Surrogate-model predictions for possibly hypothetical materials

monoclinic CsLiSnS2 [C2/m, #12]
functional: ML-r2SCAN+rVV10 shifted to the HSE06 gap
direct absorption onset at α = 10 μm⁻¹: 3.09 eV

orthorhombic Ca6Ir2Pd [Immm, #71]
functional: ML-r2SCAN
saturation magnetization: 0.019 T